ML-r2SCAN with HSE06 band edges predicts that a potassium vacancy ($\mathrm{V_{K}}$) in KClO$_{2}$ (space group Cmcm) (in the growth that favours it most) (remark: further charges may be stable) has a formation energy for E$_{F}$ in the middle of the band gap of 0.08 eV.

ML-PBEsol gives NaLiB12C2 (space group Imma) a modulus of rigidity of 166 GPa.